Surrogate-model predictions for possibly hypothetical materials (not calculations).

Within ML-PBEsol, Ga<sub>2</sub>Ti<sub>49</sub>O<sub>25</sub> (#156) is found to have a ΔH<sub>f</sub> of -1.92 eV atom⁻¹.
Mg<sub>2</sub>NiMoO<sub>6</sub> (#12) was studied in ML-r²SCAN+U, where its predicted bandgap equals 2.15 eV.
Within ML-r²SCAN+rVV10 with HSE06 band edges, the ZrH<sub>2</sub>(101) (I4/mmm)/La<sub>2</sub>GeI<sub>2</sub>(0001) (R-3m) contact (remark: this method failed a lab check) is found to have an n-type Schottky barrier of -0.16 eV.
Within ML-PBEsol, Ca8Mn2GaTc3Ni2 (P3m1, No. 156) is found to have a predicted bandgap of 0.00 eV.
The (11-1) facet of Ti<sub>4</sub>Au<sub>13</sub> (#12) was studied in ML-BEEF-vdW, on RPBE's structures, where its E<sub>ads</sub> of CH<sub>3</sub> (BEEF-vdW) equals 0.43 eV.
Within ML-r2SCAN, Sr<sub>7</sub>Rh<sub>4</sub>O<sub>19</sub> (#2) is found to have an electron band mass of 12.6 mₑ.
Mn<sub>2</sub>Cr<sub>2</sub>GaBO<sub>8</sub> (#19) was studied in ML-r²SCAN+U (remark: without LO-TO splitting), where its highest-frequency Γ mode without LO–TO splitting equals 1046 cm^-1.
CaMn<sub>2</sub>Co<sub>2</sub>GaBe<sub>2</sub>As (#99) was studied in ML-r2SCAN, where its compression modulus equals 86 GPa.
MgS0.4375Te0.5625/InP on AlAs0.375Sb0.625(001) was studied in ML-HSE06 with spin–orbit coupling (remark: this method failed a lab check), where its band offset VBM(first layer) − VBM(second layer) equals -0.42 eV.
a GaBe gate on a-Al<sub>2</sub>O<sub>3</sub> was studied in ML-r2SCAN (remark: a learned potential made the glass), where its unrelaxed W<sub>ad</sub> equals 1.60 J m-2.
Within ML-r2SCAN, Zr10Ga3Bi3 (P-62m) is found to have a compression modulus of 110 GPa.
SrCaAuP (#156) was studied in ML-HSE06, where its predicted bandgap equals 1.04 eV.
Within ML-r²SCANh, Bi<sub>3</sub>NbO<sub>7</sub> (#2) is found to have a predicted bandgap of 3.46 eV.
Within ML-HSE06 with spin–orbit coupling, Al0.125Ga0.875As0.625P0.375/Al0.25Ga0.75As0.1875P0.8125 on GaAs(001) (remark: this method failed a lab check) is found to have a band offset CBM(second layer) − CBM(first layer) of -0.20 eV.
the Cu(100) (Fm-3m)/GeTe(11-20) (R3m) contact was studied in ML-r²SCAN+rVV10 with HSE06 band edges (remark: this method failed a lab check), where its n-type Schottky barrier equals 0.55 eV.
A pair of Sc_Ir and Ir_Sc antisite defects in Sc<sub>4</sub>IrZn<sub>3</sub> (#123) (charge: 0) was studied in ML-r2SCAN, where its energy required to interchange two atoms on nearby lattice sites equals 1.94 eV.